Within ML-r²SCAN+rVV10, a-Hf$_{0.53}$La$_{0.28}$Sc$_{0.19}$O$_{0.706}$N$_{0.706}$ (remark: a learned potential made the glass) is found to have an elastic modulus of 121 GPa. Within ML-r2SCAN meta-GGA, arsenic dissolved at low concentration in bct indium metal is found to have a dissolution energy from the elemental solute of 0.44 eV.